| crystal | theory | remark | result |
|---|---|---|---|
| Imma Zn2SnO4(010) [spinel (110)]/P63mc CdS(10-10) heterojunction | ML-r2SCAN+rVV10 with HSE06 band edges | - | ΔEc (Zn2SnO4 relative to CdS) -0.1 eV |
| Fm-3m PbSe(110)/Imma NiFe2O4(010) [spinel (110)] heterojunction, fit 2 | ML-r2SCAN+rVV10 with HSE06 band edges | - | ΔEc (PbSe relative to NiFe2O4) -0.9 eV |
| P-3m1 HfSe2(0001)/F-43m InP(111)B heterojunction | ML-r2SCAN+rVV10 with HSE06 band edges | - | ΔEc (HfSe2 relative to InP) -1.1 eV |
| Fm-3m Rb2O(100)/P63/mmc GaS(0001) heterojunction | ML-r2SCAN+rVV10 with HSE06 band edges | - | ΔEc (Rb2O relative to GaS) 1.8 eV |
| F-43m ThNiSn(110) on P21/m V2O5(001) | ML-r2SCAN+rVV10 with HSE06 band edges | - | ΔEc (ThNiSn relative to V2O5) -0.2 eV |
| Fm-3m BaTe(100) on P63mc BeO(10-10) | ML-r2SCAN+rVV10 with HSE06 band edges | - | ΔEc (BaTe relative to BeO) -4.0 eV |
| I4/mmm Sr2ZnN2(001)/Fm-3m AgBr(100) heterojunction | ML-r2SCAN+rVV10 with HSE06 band edges | - | ΔEc (Sr2ZnN2 relative to AgBr) 0.7 eV |
| R-3 La4Ti3O12(10-14) on P-3m1 Hf2N2S(0001) | ML-r2SCAN+rVV10 with HSE06 band edges | - | ΔEc (La4Ti3O12 relative to Hf2N2S) 0.5 eV |
| F-43m GaP(110)/I-42d CuInSe2(110) heterojunction | ML-r2SCAN+rVV10 with HSE06 band edges | - | ΔEc (GaP relative to CuInSe2) 1.4 eV |
| Pm-3m SrTiO3(100) on F-43m InP(100), fit 2 | ML-r2SCAN+rVV10 with HSE06 band edges | - | ΔEc (SrTiO3 relative to InP) 0.0 eV |
| I41/amd SrCu2O2(100)/R-3m RbTbSe2(10-11) heterojunction | ML-r2SCAN+rVV10 with HSE06 band edges | 4f levels left out | ΔEc (SrCu2O2 relative to RbTbSe2) 1.0 eV |
| F-43m VFeSb(110)/Fd-3m Si(100) heterojunction | ML-r2SCAN+rVV10 with HSE06 band edges | - | ΔEc (VFeSb relative to Si) 0.2 eV |
| Pm-3m KZnF3(110)/P-3m1 Sm2O2S(01-11) heterojunction | ML-r2SCAN+rVV10 with HSE06 band edges | 4f levels left out | ΔEc (KZnF3 relative to Sm2O2S) -0.4 eV |
| I41/a SrZnF4(001)/C2/c NdNbO4(010) heterojunction | ML-r2SCAN+rVV10 with HSE06 band edges | 4f levels left out | ΔEc (SrZnF4 relative to NdNbO4) 0.4 eV |
| Pmc21 AlInN2(110) [wurtzite (10-10)] on Ia-3 Dy2O3(110) | ML-r2SCAN+rVV10 with HSE06 band edges | 4f levels left out | ΔEc (AlInN2 relative to Dy2O3) -1.6 eV |
| Amm2 KNbO3(010)/Fd-3m Ge(111) heterojunction | ML-r2SCAN+rVV10 with HSE06 band edges | - | ΔEc (KNbO3 relative to Ge) -0.9 eV |